Estimates, from a fitted model

Columns: ML-estimated lattice constant c [Å]; ML-estimated enthalpy of formation [eV atom⁻¹]; ML-estimated Debye θ [K]; ML-estimated temperature of fusion [K]; ML-estimated bulk modulus [gigapascals]
PrAl1.46Si0.54 [I41/amd] 9.11 -0.67 386 1731 79
Nb3Br4N4 [P-3m1] 8.56 -0.98 225 1126 38.1
Mo6Na2S6 [P63/m] 4.784 -0.83 265 1312 49.2
Zr2Al2Yb [I4/mmm] 9.89 -0.42 302 1569 81
Ti38Eu9 [P63/mmc] 5.64 0.01 264 1439 68
Ni4La3As4O2 [I4/mmm] 11.43 -1.53 285 1648 100
NbAl0.6Sn2.4 [I4/mmm] 10.10 -0.23 283 1303 98
NbNaBa3S6 [R-3c] 14.90 -1.89 228 1597 39.9
RhFe13La6 [I4/mcm] 8.17 -0.07 227 1246 76
Ta6Fe [I4/mcm] 8.47 -0.04 276 2281 216
Bi1.9Pb0.1Pd [I4/mmm] 11.37 -0.22 150 784 67
Na2Ca2Nb3O10 [I4/mmm] 19.57 -2.93 503 1759 111
Al18Ca2Ge17 [P31m] 7.82 -0.17 348 977 70
Li2BaS2 [I41/amd] 12.03 -1.87 346 1638 44.3
MgNa2Si [P63/mmc] 10.46 -0.18 373 995 30.6
Al2SnSrO6 [R-3] 15.12 -2.98 518 2097 125
Ce0.7Lu0.3TiSi [P4/nmm] 8.64 -0.68 300 1934 77
WGaNd3O9 [P63] 7.05 -3.14 404 1916 148
Sn2YCu2 [I4/mmm] 11.98 -0.43 266 1310 83
Ge12W [I4/mmm] 7.25 0.05 330 902 88
RuCrCu2O6 [I4/m] 7.76 -1.28 419 1294 135
PdTeH5C4F3O3 [R-3] 10.83 -0.78 189 403 10.9
Ta3GaSe6 [P6322] 13.03 -0.88 226 1592 81
Ca0.49Sr0.51Co1.92As2 [I4/mmm] 12.37 -0.63 270 1391 62